Machine-learning estimates, not calculations

Formula  Space group  Case  Functional  Remark  (0/2−) thermodynamic transition level above the valence band edge [eV]
o-HfO2  Pca21  interstitial Cu atom neighboring Nb at the Hf position  ML-HSE06  shallow levels aren't counted  5.08